ML estimates for real and hypothetical materials (not calculations)

GaInSe2O [P21/m, monoclinic] / ML-DD-r2SCANH with spin-orbit coupling / DD-r2SCANH minimum direct gap minus fundamental gap: 0.032 eV
Na6AtBr5 [C2/m, monoclinic] / ML-DD-r2SCANH with spin-orbit coupling / DD-r2SCANH minimum direct gap minus fundamental gap: 0.000 eV
C6H5NO5S [P-1, triclinic] / ML-DD-r2SCANH with spin-orbit coupling / DD-r2SCANH minimum direct gap minus fundamental gap: 0.052 eV
GeZr2O6 [Cc] / ML-DD-r2SCANH with spin-orbit coupling / DD-r2SCANH minimum direct gap minus fundamental gap: 0.039 eV
Ba3TeO6 (barium orthotellurate) [P21/c, monoclinic] / ML-DD-r2SCANH with spin-orbit coupling / DD-r2SCANH minimum direct gap minus fundamental gap: 0.140 eV
C16H17N5O2 [Cc, monoclinic] / ML-DD-r2SCANH with spin-orbit coupling / DD-r2SCANH minimum direct gap minus fundamental gap: 0.030 eV
Cs2AgGaF6 [Fm-3m] / ML-DD-r2SCANH with spin-orbit coupling / DD-r2SCANH minimum direct gap minus fundamental gap: 0.017 eV
AlBiCa2As2Sb [P2/m, monoclinic] / ML-DD-r2SCANH with spin-orbit coupling / DD-r2SCANH minimum direct gap minus fundamental gap: 0.065 eV
Zn4SiO6 [I-42d, tetragonal] / ML-DD-r2SCANH with spin-orbit coupling / DD-r2SCANH minimum direct gap minus fundamental gap: 0.015 eV
USc2Na2Se6 [C2/m, monoclinic] / ML-DD-r2SCANH with spin-orbit coupling / DD-r2SCANH minimum direct gap minus fundamental gap: 0.058 eV
Mg4Te3Se [Pmm2, orthorhombic] / ML-DD-r2SCANH with spin-orbit coupling / DD-r2SCANH minimum direct gap minus fundamental gap: 0.000 eV
VNbBe4N6 [P21, monoclinic] / ML-DD-r2SCANH with spin-orbit coupling / DD-r2SCANH minimum direct gap minus fundamental gap: 0.175 eV